ML estimates for real and hypothetical materials:

* CuBiSrS₃ (space group P2₁/m, monoclinic), sulfur hopping between interstitial positions, path: the easiest: ML-r2SCAN+rVV10 on a learned potential's paths migration barrier 0.57 eV
* Cu2NiGeO5 (space group C2), Ni migration by the interstitial mechanism, charge: 2, path: the easiest: ML-r2SCAN on a learned potential's paths migration barrier 0.69 eV
* Zn₃Sr₂Ge₂P₂ (space group P4mm, tetragonal), zinc hopping between interstitial positions, path: the easiest: ML-r2SCAN+rVV10 on a learned potential's paths migration barrier 0.31 eV
* YPdO₂ (space group R3̄m, rhombohedral), palladium hopping between interstitial positions, ion charge: 1, path: the easiest: ML-HSE06 on a learned potential's paths migration barrier 0.44 eV